Machine-learning estimates, not calculations

Compound	Method	Remark	Result
P63/mmc Ti(10-10) on Fm-3m SrSe(100)	ML-predicted r2SCAN+rVV10	this method failed a lab check: work of separation	ideal work of separation (W_sep) 1.58 J/m2
monoclinic HfSe3(10-1) with a TiO2(101) [I41/amd] overlayer	ML-predicted r2SCAN+rVV10	-	ideal work of separation (W_sep) 0.69 J/m2
orthorhombic P(010) with a hexagonal NbGe2(0001) overlayer	ML-predicted r2SCAN+rVV10	this method failed a lab check: work of separation	ideal work of separation (W_sep) 1.06 J/m2
tetragonal AlInAs2(112) [zincblende (110)] with a cubic Xe(100) overlayer	ML-predicted r2SCAN+rVV10	-	ideal work of separation (W_sep) 0.18 J/m2
Fm-3m Al(110) on Fm-3m BaSe(100)	ML-predicted r2SCAN+rVV10	this method failed a lab check: work of separation	ideal work of separation (W_sep) 0.51 J/m2
orthorhombic In4Se3(010) with an orthorhombic ScGe(001) overlayer	ML-predicted r2SCAN+rVV10	this method failed a lab check: work of separation	ideal work of separation (W_sep) 0.62 J/m2
Im-3m Fe(110) on I4/mcm V5Si3(101)	ML-predicted r2SCAN+rVV10	-	ideal work of separation (W_sep) 4.68 J/m2
V(110) on In2O3(01−12) (corundum structure)	ML-predicted r2SCAN+rVV10	this method failed a lab check: a work of adhesion's change between two substrates	separation work 4.11 J/m2
Sr(111) on SiC(110) (zinc blende structure)	ML-predicted r2SCAN+rVV10	this method failed its lab check	separation work 2.01 J/m2
P4/mmm FePt(001) on P4/mmm SrNb4O6(001)	ML-predicted r2SCAN+rVV10	-	ideal work of separation (W_sep) 1.72 J/m2
P6422 TaSi2(10-11) on C2/c NdNbO4(010)	ML-predicted r2SCAN+rVV10	this method failed a lab check: work of separation	ideal work of separation (W_sep) 1.14 J/m2
orthorhombic Ag2O3(010) with a cubic HfC(100) overlayer	ML-predicted r2SCAN+rVV10	this method failed a lab check: work of separation	ideal work of separation (W_sep) 5.52 J/m2